ThFe2SiC (Cmcm); ML-r2SCAN, from the Fermi surface; average plasma frequency ω_p 1.53 eV
Ca4RhAg (P4/mmm); ML-r2SCAN; ħω_p 3.14 eV
TaTi (Cmmm); ML-r2SCAN, from the Fermi surface; average plasma frequency ω_p 4.75 eV
Ba9La3Ga8Ni8 (R3m); ML-r2SCAN; ħω_p 1.67 eV